Compound & Space group & System & Method & Remark & Result \\
\hline
La$_2$MgTe$_6$Zr (1 1 2) surface & P2$_1$/c, No. 14 & - & ML-r²SCAN+rVV10 & - & surface energy 0.6 J/m² \\
Ni$_{12}$Np$_2$S$_7$Si$_2$ & Pnma, No. 62 & - & ML-r²SCAN+rVV10 & without LO-TO splitting & highest zone-center phonon frequency 485 cm⁻¹ \\
O$_4$Sn$_3$ & P2$_1$/c, No. 14 & gold at an interstitial site & an ML model of the study of a defect (r²SCAN+rVV10, against HSE06's band edges) & further charges may be stable & defect's formation energy in mid-gap, under the growth that favours it 2.0 eV \\
cubic copper (110) on top of cubic zinc thioaluminate (110), fit 2 & - & - & ML-r²SCAN+rVV10 & this method failed a lab check & work of separation 1.3 J/m² \\
junction between KNb$_{0.5}$Ta$_{0.5}$O$_3$ and strontium zirconate on K$_{0.5}$Na$_{0.5}$TaO$_3$(001) & - & - & an ML model of a dielectric-dependent hybrid + spin-orbit coupling & this method failed a lab check & electron barrier from the first layer into the second 2.3 eV \\
amorphous Si–La–Al–O–N (19 at.% Si, 15.9 at.% La, 3.9 at.% Al, 48.4 at.% O and 12.9 at.% N) & - & - & an ML model of a learned potential & - & density 4.5 g/cm³ \\
Cs$_2$LiSb & Cmcm, No. 63 & at 300 kelvin & ML-r²SCAN+rVV10 & - & isotopically pure lattice thermal conductivity 0.7 W/(m K) \\
Sn2O & Pnnm & (120) surface & ML-r2SCAN meta-GGA & - & work function 4.2 eV \\
cubic boron phosphide (100)/tetragonal calcium tungstate (001) heterointerface & - & - & ML-r²SCAN+rVV10 with HSE06 band edges & - & valence offset (film less substrate) 4.2 eV \\
Ba$_3$CdMo$_2$O$_9$ & C2, No. 5 & at 300 kelvin & ML-r²SCAN+U & - & isotopically pure lattice thermal conductivity 1.9 W/(m K) \\
C9H7AgN2 & P21, no. 4 & O replacing N (O_N) & ML-HSE06 hybrid DFT & further charges may be stable & transition level above valence band (+1/0) 2.0 eV \\
Pbcn MgTe2O5(110) on F-43m GaAs(100) & - & - & ML-r²SCAN+rVV10 with HSE06 band edges & - & valence offset (film less substrate) -1.7 eV \\